We used a machine-learned model to estimate what the named method would give for every value below; these are not calculations or measurements. Some random noise has been added.

In the surrogate r²SCAN description of Ba(110) in contact with Sc2O3(110) across an interface containing 8.1 silicon atoms per square nanometre (remark: not checked against measurements), the relaxed work of separation (impurity left on the energetically preferred surface) is 0.8 J m⁻².
At the surrogate HSE06 level, the E_bind (positive = bound) for neutral defects for Cl on the O site paired with vanadium on the Sc site in cubic scandium oxide is 0.07 eV.
The surrogate HSE06 value of the binding energy of the complex (> 0 is attractive) for neutral defects for an antimony–rhenium defect pair (Sb_{O}–Re_{Ga}) in beta-gallium oxide (C2/m) is 0.13 eV.
Note on the Mg_Ge substitutional defect at the interface that Ge(110) forms with Ni3Si (remark: an idealized interface): dopant segregation energy (best interface site relative to the semiconductor interior, negative if the interface is preferred) with surrogate r²SCAN is -1.68 eV.
